Estimated by a model fitted to DFT

| Compound | Space group | Case | Functional | Pairing energy (energy cost of separating the pair) for neutral pair from neutral constituents [eV] |
|---|---|---|---|---|
| β-Ga2O3 | C2/m | C on Ga's site next to Fe on Ga's site | ML-estimated HSE06 | 1.13 |